According to ML-r2SCAN with HSE06's shift, amorphous Al75Si25 oxynitride with 18% N (remark: a learned potential made the glass; this method failed a lab check) has an estimated Tauc gap of 5.32 eV.
At the ML-r2SCAN with HSE06's shift level, glassy Ge₄₅Si₃₆Te₁₉ (remark: a learned potential made the glass; this method failed a lab check) shows an estimated Tauc gap of 0.63 eV.
At the ML-r2SCAN with HSE06's shift level, glassy SiO₂–Y₂O₃–Nb₂O₅–HfO₂ (56.4 mol% SiO₂, 14.7 mol% Y₂O₃, 13.5 mol% Nb₂O₅, 15.4 mol% HfO₂) (remark: a learned potential made the glass; this method failed a lab check) shows an estimated Tauc gap of 4.69 eV.
According to ML-r2SCAN with HSE06's shift, glassy S₅₇Sb₂₈As₁₀Se₅ (remark: a learned potential made the glass; this method failed a lab check) has an estimated Tauc gap of 1.80 eV.
According to ML-r2SCAN with HSE06's shift, glassy Al₂O₃–HfO₂–La₂O₃–TiO₂ (27.7 mol% Al₂O₃, 39.7 mol% HfO₂, 14.2 mol% La₂O₃, 18.4 mol% TiO₂) (remark: a learned potential made the glass; this method failed a lab check) has an estimated Tauc gap of 4.52 eV.
According to ML-r2SCAN with HSE06's shift, amorphous Ge4Se82Te14 (remark: a learned potential made the glass; this method failed a lab check) has an estimated Tauc gap of 1.17 eV.
According to ML-r2SCAN with HSE06's shift, glassy ZrO₂–TiO₂–La₂O₃–HfO₂ (57.1 mol% ZrO₂, 22 mol% TiO₂, 9.9 mol% La₂O₃, 11 mol% HfO₂) (remark: a learned potential made the glass; this method failed a lab check) has an estimated Tauc gap of 4.53 eV.
At the ML-r2SCAN with HSE06's shift level, glassy SiO₂-TiO₂ (molar ratio 73:27) (remark: a learned potential made the glass; this method failed a lab check) shows an estimated Tauc gap of 4.88 eV.